A fitted model's guesses for possibly hypothetical materials (not calculations):

BaAg2SiTe2S2 in C2, monoclinic; ML-r²SCAN + SOC; spin-splitting parameter α of the valence band: 0.1413 eV Å
gallium niobium nitride GaNb3N6 in Amm2, orthorhombic; ML-r²SCAN; atomization energy per atom: 5.91 eV per atom
potassium iron platinum sulfide KFePt3S8 in Cm, monoclinic; ML-r²SCAN; energy separation to the next conduction band of the same spin: 0.05 eV
Zn-Ga-Cu-Ni compound Zn4GaCu3Ni2 in P4/mmm, tetragonal; ML-r²SCAN; formation enthalpy with spin-orbit coupling: -0.14 eV per atom
Sr-Li-Al-Ni compound Sr12Li9Al8Ni27 in Cmc21, orthorhombic; ML-r²SCAN; average imaginary part of the interband relative permittivity (800–2500 nm): 36.8
Mg-Pt-Cu compound MgPt3Cu2 in Cmmm, orthorhombic; ML-r²SCAN; K: 186 GPa
titanium palladium nitride Ti4PdN2 in Cmcm, orthorhombic; ML-r²SCAN; R at λ = 650 nm: 54.5 %
orthorhombic lanthanum vanadite; ML-r²SCAN+U; maximum phonon gap: 47 cm-1
La6In3Ge2B4 in P4/mbm; ML-r²SCAN; RMS Fermi velocity: 3.20 ×10⁵ m/s
Bi(0001)/PtSi(111) (MnP structure) interface; ML-r²SCAN+rVV10; vertical distance across the interface: 1.96 Å
Au(001)/Ti-terminated Ti5Si3(0001) (Mn5Si3 structure) interface; ML-r²SCAN+rVV10; vertical distance across the interface: 1.33 Å
BeS (beryllium sulfide) in F-43m, cubic; ML-r²SCAN; polaronic hole mass: 0.95 mₑ
SrHfN2 in C2/c; ML-r²SCAN; first-order pressure coefficient of the electronic gap: -13 meV/GPa
ScTaO4 (scandium tantalate) in P2/c, monoclinic, scandium-site magnesium; ML-r²SCAN with HSE06 band edges (remark: further charges may be stable); transition level ε(-1/0) measured down from the CBM: 4.82 eV
Ac-In-Pd compound AcIn2Pd4 in Imma, orthorhombic; ML-r²SCAN+rVV10; vibrational free energy at 100 K: 11.1 meV/atom
Cr5In4Se in C2/m; ML-r²SCAN; solar absorptance αs (opaque): 45.2 %